Rough figures, taken from calculations and perturbed at random.

For a S–Sn defect pair (SAs–SnGa) in gallium arsenide, the transition level ε(2+/0) measured from the VBM at the approximate HSE06 level of theory is 1.27 eV.
For the E_bind (neutral pair from neutral constituents, > 0 is attractive) for B on Ge's site next to interstitial Li in diamond-cubic Ge (Fd-3m), the approximate HSE06 value is about 0.52 eV.
For a Sn–Te defect pair (SnIn–TeAs) in CuAu-I ordered InGaAs2 (an ordered alloy), the approximate r²SCAN E(d = 4.91 Å) − E(nearest pair) for q = +2 (lowest found) is about -0.17 eV.
According to approximate HSE06, the E_bind (neutral pair from neutral constituents, > 0 is attractive) for N on O's site next to Si on Al's site in θ-Al2O3 (C2/m) equals about 5.3 eV.
In this work, the transition level ε(0/-) measured from the VBM for Al on Si's site next to Al on Si's site in alpha-quartz SiO2 (P3221) at the approximate HSE06 level is 1.18 eV.
In the approximate r²SCAN description of a Σ5(310) GB in Mo with interstitial C at site 1, the energy of segregation per defect is about -2.50 eV.
Density functional theory with approximate HSE06 puts the E_bind (Fermi level at the conduction band minimum, > 0 is attractive) for a Si–vacancy defect pair (SiB–VB) in boron nitride (F-43m) (remark: v_B(-3) may not be converged) at 2.23 eV.
Approximate r²SCAN free energy of grain boundary segregation for the Ru(Re) alloy at 800 K: -0.11 eV.
Approximate r²SCAN (Ansatz, on a learned potential's structure, mesh ang: 32) predicts the energy of segregation per defect for a vacancy-containing (11-22) grain boundary in ruthenium (expanded site and compressed site both vacant) to be -1.7 eV.
